Machine-learning estimates, not calculations

surrogate HSE gives Y on Hf's site next to a vacancy of Hf in monoclinic HfO2 in P21/c a binding energy of the complex (energy released on pairing) for Y(Hf)^- + Vac(Hf)^2- → (Y(Hf)–Vac(Hf))^3- of 0.09 eV.
ML-r²SCAN predicts that Cr(i) migration in α-quartz silicon(IV) oxide (singly positive) has a migration barrier of 0.42 eV.
surrogate HSE predicts that Ge on Ga's site next to Y on Ga's site in wurtzite GaN in P63mc has a binding energy of the complex (energy released on pairing) for Ge(Ga)^+ + Y(Ga)^0 → (Ge(Ga)–Y(Ga))^+ of 0.06 eV.
ML-predicted r²SCAN predicts that diffusion of In-site W via In vacancies in zinc-blende indium monophosphide (doubly negative) has a migration barrier of 2.15 eV.